{"formula": "Hf₂IrMg", "sg": "Pmc2₁", "xc": "ML-r2SCAN", "states at Fermi level with spin-orbit coupling [per eV per atom]": 0.61}
{"formula": "MgCdSe2", "sg": "P-4m2", "case": "neutral Se vacancy", "xc": "ML-r2SCAN+rVV10", "change of the net moment by a vacancy [μB]": 0.00}
{"formula": "TiCrAs", "sg": "P-62m", "xc": "ML-r2SCAN", "mean sound speed [km/s]": 3.8}
{"formula": "CuBe(OH)₃Cl", "sg": "P-1", "xc": "ML-r2SCAN+rVV10 and HSE06", "strongest infrared line [cm-1]": 2702}
{"formula": "Ti₉V₉SnTe₁₆S₃", "sg": "R3m", "xc": "ML-r2SCAN", "lead of parallel spins over the best other order [meV per magnetic atom]": -71}
{"formula": "half-Heusler yttrium platinum antimonide", "case": "Th incorporated on the Sb sublattice", "xc": "ML-r2SCAN with HSE06 band edges", "remark": "further charges may be stable", "transition level below conduction band (0/-1) [eV]": 0.6}
{"formula": "Gd₄Pt₂Rh₇S", "sg": "I-4", "xc": "ML-r2SCAN", "formation energy with spin-orbit coupling [eV/atom]": -0.8}
{"formula": "Sr2Cr3O8", "sg": "P63mc", "case": "at 300 K", "xc": "ML-r2SCAN+U", "median speed (heat carriers) [km/s]": 2.9}